Estimates, from a fitted model

Columns: ML-estimated Debye temperature [kelvins]; ML-estimated bulk modulus [GPa]; ML-estimated total thermal conductivity [W/(m K)]; ML-estimated formation enthalpy [eV per atom]
Ti0.85V0.15, 347 105 14 0.01
B2ErNi2SiSn2, 363 130 21 -0.45
Si4Ta4Ti, 457 209 14 -0.65
GdN3PTi (Fm-3m), 530 168 4.1 -1.4
As2Mg2Sr, 346 48.6 5.8 -1.1
Fe2.85Ti0.15O4, 529 181 6.0 -1.8
Ag2GeMg, 231 79 46 -0.13
Cd5Fe12, 311 108 21 0.14
Sr2CuTe0.23W0.77O6, 371 136 2.3 -2.4
Al2LuSc5 (I4/mmm), 328 68 9 -0.37
LuMg4P2, 376 63 17 -0.68
ZnNi2SbH7O9, 474 75 2.1 -1.3
B4CoMnNiPd, 550 232 11 -0.32
NaScAgSbO5, 422 118 2.3 -2.1
YZn2C2, 487 124 13 -0.24
CoSnSr, 229 39.8 4.2 -0.37
Mo3N2O2, 520 245 9 -1.1
Cr2O3Te, 397 103 5.8 -1.8
O3SiTb2 (P4332), 414 132 3.1 -3.2
Ce3Pt4, 174 110 2.9 -1.1
KIr2As2, 206 56 11 -0.49
AlBV, 794 178 33 -0.52
Nd2EuSb2, 197 51 2.9 -1.2
GeScTb2, 253 61 4.7 -0.66
AsCuLaO, 308 96 2.6 -2.0
AgAs2Ca2Rb, 231 36.4 1.3 -0.9
C2CoLa, 446 148 6.1 -0.34
Fe0.75Mn0.25, 452 141 26 0.01
La2Ge2S7, 266 46.1 1.1 -1.4
CeNiO3, 443 171 5.6 -2.7
Ba3Pd5, 181 65 9 -0.63
Mo3Os0.45Ru0.55 (Pm-3n), 405 292 15 0.00